Properties predicted by machine learning (not simulated directly):

| Formula | Theory | Spacing [Å] |
|---|---|---|
| Ca(001) on Sr-terminated SrSnO3(010) (orthorhombic perovskite type) | ML-r2SCAN+rVV10 | 2.20 |
| Rh(001) on B-ended Ta2B(001) (CuAl2 structure) | ML-r2SCAN+rVV10 | 1.40 |
| Rh(111) on Y-ended YB2(11−21) (aluminium diboride structure) | ML-r2SCAN+rVV10 | 1.69 |
| Ga(010) on YF3(001) (β-YF3 type) | ML-r2SCAN+rVV10 | 2.01 |
| TiAl(101) on PdSi(011) (MnP type) | ML-r2SCAN+rVV10 | 1.92 |
| Pt(001) on WB(112) (α-MoB type) | ML-r2SCAN+rVV10 | 1.61 |
| Fe(110) on Sr-terminated SrZrO3(101) (orthorhombic perovskite type) | ML-r2SCAN+rVV10 | 2.45 |
| Tl(0001) on Si3N4(10−10) (α-silicon nitride structure) | ML-r2SCAN+rVV10 | 2.19 |
| Fe(110) on TiSi-terminated Ti5Si3(0001) (Mn5Si3 type) | ML-r2SCAN+rVV10 | 1.82 |
| CoAl(110) on K-ended KMgF3(001) (cubic perovskite structure) | ML-r2SCAN+rVV10 | 3.12 |
| CoAl(110) on ScB2(10−11) (aluminium diboride type) | ML-r2SCAN+rVV10 | 1.78 |
| Ag(111) on Ga2O3(0001) (corundum structure) | ML-r2SCAN+rVV10 | 2.17 |